Learned estimates of DFT results for known or invented materials (not calculations)

WTmO4Br (space group C2/m), (001) face by ML-RPBE => Ead of S using RPBE 1.26 eV
Rh2PrSiC (space group Cmcm), (110) face by ML-RPBE => *COOH adsorption energy ΔE from RPBE -1.42 eV
Ce2Ni5Ge5 (space group Pmmm), (001) surface by ML-RPBE => *CH3 adsorption energy ΔE from RPBE 0.59 eV
Pd2BiMnSO (space group P-42m), (001) face by an ML model of the study of adsorption in HSE06 (starting from r²SCAN+rVV10's structures) => E_ads of CO (HSE06) -0.52 eV
CaScRh (space group P4/nmm), (001) surface by ML-RPBE => *CH3 adsorption energy ΔE from RPBE 0.53 eV
TiWC2 (space group R-3m), (10-14) surface by ML-r2SCAN => E_ads of H2O (r2SCAN) -0.67 eV
CoNi4Pd (space group P-6m2), (21-30) face by an ML model of the study of adsorption in HSE06+D4 (starting from r²SCAN's structures) => Cl* adsorption energy ΔE_ads (hybrid DFT, HSE06+D4) -1.62 eV
SmNiAs3 (space group I4mm), (103) surface by ML-RPBE => Ead of H using RPBE 0.12 eV